Rough figures, taken from calculations and perturbed at random

| Compound | Space group | System | Theory | Remark | Result |
|---|---|---|---|---|---|
| monoclinic HfO2 | P21/c | Al on Hf's site next to In on Hf's site | approximate HSE06 | the host may rearrange around Al_Hf–In_Hf(0) | binding energy (positive if they attract) (between neutral defects) 1.87 eV |
| Al2O3 | C2/m | Co migration by the interstitial mechanism, θ-phase, charge 0, unpaired electrons: 1 | approximate r²SCAN | - | migration barrier (along [0 1 0]) 0.16 eV |
| SiC | P6$_{3}$mc | oxygen–vacancy pair moving on the carbon sublattice, 4H, q=+2 | approximate HSE06 | - | migration barrier (within the (0 0 1) plane) 3.72 eV |
| wurtzite AlN | P63mc | Zr on Al's site next to Zr on Al's site | approximate HSE06 | - | transition level above valence band (-1/-2) 5.13 eV |
| zincblende GaAs | F$\bar{4}$3m | C$_{As}$–S$_{As}$ complex | approximate HSE06 | - | binding energy (positive if they attract) (between neutral defects) 0.96 eV |
| wurtzite ZnO | P6$_{3}$mc | N$_{O}$–H$_{i}$ complex | approximate HSE06 | - | transition level above valence band (+1/0) 0.31 eV |
| GaSb | F$\bar{4}$3m | interstitial hafnium (Hf$_{i}$) diffusion, zinc-blende, q=+1, unpaired electrons: 3 | approximate r²SCAN | If the spin changes on the way, to 1 unpaired electrons, the barrier in r2SCAN could be as low as 1.19 eV | migration barrier (in all three dimensions) 1.69 eV |